A fitted model's guesses for materials that may not exist (not simulated directly)

Calculations on L21 Co2FeSi(110)/tetragonal SnO2(100), fit 3 with ML-r²SCAN+rVV10 (remark: this method failed a lab check) yield a work of separation of 1.99 J m⁻².

Calculations on MoSi2-type TaNi2(110)/cubic InSb(111)A with ML-r²SCAN+rVV10 (remark: this method failed a lab check) yield a work of separation of 2.22 J m⁻².

With ML-r²SCAN+rVV10, we obtain for Im-3m Fe(110) on Fm-3m Cu(100) (remark: this method failed a lab check) a work of separation of 3.91 J m⁻².

Calculations on F-43m AlP(110) on Aem2 Ta3S2(010) with ML-r²SCAN+rVV10 (remark: this method failed a lab check) yield a work of separation of 0.37 J m⁻².

With ML-r²SCAN+rVV10, we obtain for monoclinic TaAs2(20-1)/orthorhombic NiGe(101) (remark: this method failed a lab check) a work of separation of 2.30 J m⁻².

With ML-r²SCAN+rVV10, we obtain for P-4m2 AlGaAs2(100) [zincblende (110)] on P63/mmc InGaO3(11-20) (remark: this method failed a lab check) a work of separation of 1.68 J m⁻².

Calculations on hexagonal MgTe(11-20)/cubic V3Sb(100) with ML-r²SCAN+rVV10 (remark: this method failed a lab check) yield a work of separation of 1.58 J m⁻².

With ML-r²SCAN+rVV10, we obtain for cubic Laves phase YNi2(111)/hexagonal InN(10-10) (remark: this method failed a lab check) a work of separation of 3.20 J m⁻².

With ML-r²SCAN+rVV10, we obtain for I-42d CuGaS2(110) on Pbam Bi2Al4O9(100) (remark: this method failed a lab check) a work of separation of 0.65 J m⁻².

With ML-r²SCAN+rVV10, we obtain for cubic BeS(110)/cubic BN(110) (remark: this method failed a lab check) a work of separation of 0.41 J m⁻².

Calculations on MAX-phase Ti2GaN(0001)/SiO2(101) [P4_12_12] with ML-r²SCAN+rVV10 (remark: this method failed a lab check) yield a work of separation of 3.38 J m⁻².

With ML-r²SCAN+rVV10, we obtain for Pnma Fe3C(011) on Fm-3m Li2Te(111) (remark: this method failed a lab check) a work of separation of 1.04 J m⁻².

Calculations on hexagonal Ru(10-11)/trigonal SiO2(10-11), fit 2 with ML-r²SCAN+rVV10 (remark: this method failed a lab check) yield a work of separation of 2.33 J m⁻².

With ML-r²SCAN+rVV10, we obtain for Fmmm Cs2P3(111) on R-3 La4Ti3O12(0001) (remark: this method failed a lab check) a work of separation of 0.51 J m⁻².

With ML-r²SCAN+rVV10, we obtain for P63/mmc Pt2B(0001) on Pm-3m ThTe(111) (remark: this method failed a lab check) a work of separation of 3.57 J m⁻².

With ML-r²SCAN+rVV10, we obtain for tetragonal AlInAs2(112) [zincblende (110)]/cubic GaP(100) (remark: this method failed a lab check) a work of separation of 1.42 J m⁻².